Estimated by a model fitted to DFT

compound  case  method  binding energy (positive if they attract) (Sb_Si(+1) + Ti_Si(-1) → Sb_Si–Ti_Si(0)) [eV]
4H-SiC  Sb_Si-Ti_Si complex  estimated HSE06  0.48